* sekaninaite (Al4Fe2O18Si5): ML-r2SCAN+U and HSE06 electronic permittivity 2.45